Within ML-r²SCAN, zirconia with a La3Ir overlayer (remark: a learned potential made the glass; this method failed a lab check) is found to have an EWF of 3.6 eV. Within ML-r²SCAN, Va_{Se}^0 in HgCd4ZnTe2Se4 (P1, No. 1) (μ_Se at the Se-rich limit) is found to have a formation energy E_f of 2.1 eV. V6Al2C (Immm, No. 71) was studied in ML-r²SCAN, where its shear modulus equals 90 GPa. Ir3Ti on amorphous SiO2 was studied in ML-r²SCAN (remark: a learned potential made the glass; this method failed a lab check), where its EWF equals 4.5 eV. Within ML-r2SCAN+rVV10 with HSE06 band edges, hexagonal molybdenum ditelluride (0001) grown on Ba2OTe (001) is found to have a ΔE_v (MoTe2 relative to Ba2OTe) of -0.3 eV. Within ML-r2SCAN+rVV10, a thorium(IV) phosphide (110)/gallium arsenide (110) stack (remark: this method failed a lab check) is found to have an ideal work of separation of 1.3 J m⁻². Pcca BiGaO3(100) on P-4m2 AlInP2(112) [zincblende (110)] was studied in ML-r2SCAN+rVV10 with HSE06 band edges, where its ΔE_v (BiGaO3 relative to AlInP2) equals -1.7 eV. P21/m V2O5(001) on P42/mnm SnO2(110), fit 2 was studied in ML-r2SCAN+rVV10 with HSE06 band edges, where its ΔE_v (V2O5 relative to SnO2) equals -0.9 eV. Within ML-r2SCAN+rVV10, a NdZn (110)/AlGa3N4 (010) [wurtzite (11-20)] stack (remark: this method failed a lab check) is found to have an ideal work of separation of 2.1 J m⁻². Within ML-r2SCAN+rVV10, Si-ended lanthanum oxyorthosilicate (010) (X1 oxyorthosilicate type) covered by silver (111) (remark: this method failed a lab check) is found to have an ideal work of separation of 0.6 J m⁻². In_{i} in InSbSe3 (Pnma, No. 62) (Δμ at the growth limit of lowest defect ΔH_f) was studied in ML-r2SCAN+rVV10 with HSE06 band edges (remark: further charges may be stable), where its energy of defect formation with the Fermi level at the gap centre equals 1.0 eV. Within ML-r²SCAN, amorphous Fe83B14C3 (remark: a learned potential made the glass) is found to have an E_form of 0.1 eV per atom. zirconium silicate (101) (zircon type) covered by niobium (110) was studied in ML-r2SCAN+rVV10 with HSE06 band edges, where its Schottky barrier Φ_n equals 2.0 eV. Ba2AlPS2 (Pnma, No. 62) was studied in ML-HSE06, where its estimated bandgap energy equals 2.0 eV. VPdS4 (P312, No. 149) was studied in ML-r²SCAN, where its formation energy from the elements equals -0.6 eV per atom. monoclinic molybdenum dioxide (010) on top of silica (001) (P41212) was studied in ML-r2SCAN+rVV10 with HSE06 band edges (remark: this method failed a lab check), where its Schottky barrier Φ_n equals 3.7 eV.